Properties predicted by machine learning for real and hypothetical materials

The (010) surface of Y3As2 (space group Pnma, #62) was studied in ML-r2SCAN+rVV10, where its work function φ equals 3.60 eV.

Pd and Ag on each other's sites in YScAgPd (space group F-43m) (charge: 0) was studied in ML-r²SCAN, where its formation energy of a pair of neighbouring anti-site defects equals 0.06 eV.

Within an ML model of the study of adsorption in HSE06 (starting from r2SCAN's structures), the (011) surface of BaLaAlO4 (space group P212121, #19) is found to have an adsorption energy E_ads of F at the HSE06 level of -0.49 eV.

Within ML-r²SCAN, the (10-11) surface of Y2CuZn16 (space group R3m) is found to have a surface energy γ of 1.25 J/m^2.

Within ML-HSE06 with spin-orbit coupling where it matters, over all directions, HfSn2Te4 (space group Pnma, #62) is found to have an electron effective mass m* of 0.44 m0.

the c-BN(001)/V5Si3 interface was studied in ML-r²SCAN, where its interfacial energy equals 4.24 J/m^2.

amorphous In14Ni16Si11Te59 was studied in ML-r2SCAN+rVV10 (remark: a learned potential made the glass), where its density (d) equals 5.45 g/cm³.

The (211) surface of gamma-brass Co2Zn11 was studied in ML-GGA-PBEsol, where its work function φ equals 4.41 eV.

The (101) surface of Mg2TiO4 (space group Imma, #74) (from the bulk band edges) was studied in ML-r²SCAN, where its ionization potential equals 4.64 eV.

A Fe_Ti center in TiP2O7 (space group C2/c, #15) was studied in ML-DD-RSH-CAM (remark: further charges may be stable), where its (0/-) thermodynamic transition level above the valence band edge equals 2.24 eV.

The (100) surface of LaY4Ag (space group Cmm2, #35) was studied in ML-r²SCAN, where its work function φ equals 2.95 eV.

Within ML-r²SCAN, Pr2BeSb4 (space group P-4m2, #115) (remark: 4f levels left out) is found to have an estimated band gap Eg of 0.00 eV.

Within ML-r²SCAN, the (011) surface of cuspidine-type Sr4Si2O7F2 (from the bulk band edges) is found to have an ionization potential of 5.48 eV.

Within ML-r²SCAN, Nb2ZnIn (space group I4/mmm, #139) is found to have a K0 of 146 GPa.

Within ML-r2SCAN+rVV10, amorphous As36In16Se48 (remark: a learned potential made the glass) is found to have a density (d) of 4.96 g/cm³.

A F_O center in C20H22O4 (space group C2, #5) was studied in ML-r2SCAN with HSE06 band edges (remark: further charges may be stable), where its (+/0) thermodynamic transition level above the valence band edge equals 1.68 eV.

Within ML-r²SCAN, Ti3FeIr4Pd (space group P1, #1) is found to have a ΔEf of -0.71 eV per atom.

Within ML-vdW-DF-cx, the (0001) surface of Ta2CBi2 (space group R-3m) is found to have a work function φ of 4.04 eV.

NaZn2GaTe4 (space group I-42m, #121) was studied in ML-r²SCAN (remark: without LO-TO splitting), where its highest-frequency Γ mode without LO–TO splitting equals 222 cm-1.

Within ML-r2SCAN with HSE06's shift, amorphous Hf0.77Sr0.15Y0.08O1.81 (remark: a learned potential made the glass; this method failed a lab check) is found to have an estimated Tauc-plot optical bandgap of 5.54 eV.

Within ML-r²SCAN, Cu3Sn (space group P63/mmc, #194) is found to have an electrical resistivity at 300 K of 6.9 uOhm cm.

amorphous Te78Pt22 oxide was studied in ML-r²SCAN (remark: a learned potential made the glass), where its static relative permittivity εr equals 21.0.

CaScCF (space group P4/nmm, #129) was studied in ML-r²SCAN, where its effective mass of holes equals 1.05 m0.

Within ML-RPBE, the (131) surface of CaLa2Ga (space group Cmmm) is found to have a NH2 adsorption energy using the revised PBE functional of Hammer, Hansen and Nørskov of -1.31 eV.

Within ML-r2SCAN+rVV10, amorphous Se87Si13 oxide (remark: a learned potential made the glass) is found to have a Young modulus of 38.1 GPa.

aktashite (Cu6Hg3As4S12) was studied in ML-TASK, where its estimated band gap Eg equals 0.86 eV.

Y3Ag2Al3 (space group Cmcm, #63) was studied in ML-r²SCAN, where its K0 equals 75 GPa.

amorphous Mg0.6La0.4O1.2 on monolayer WS2 was studied in ML-r2SCAN with hybrid band edges (remark: a learned potential made the glass; this method failed a lab check), where its conduction band offset (Mg0.6La0.4O1.2 relative to WS2) equals 3.19 eV.

a ZrSiTe contact to ML ZrSe2 was studied in ML-r2SCAN+rVV10, where its unrelaxed work of separation W_sep equals 0.27 J/m^2.

Within ML-r²SCAN, the (311) surface of Hf6Co7Ga16 (space group Fm-3m, #225) is found to have a surface energy γ of 1.72 J/m^2.

Within ML-r²SCAN, MgZnCo8Cu8 (space group P-31m, #162) (remark: without LO-TO splitting) is found to have a highest-frequency Γ mode without LO–TO splitting of 307 cm-1.

Rh4SbTe3 (space group Cmcm, #63) was studied in ML-r²SCAN, where its ΔEf equals -0.37 eV per atom.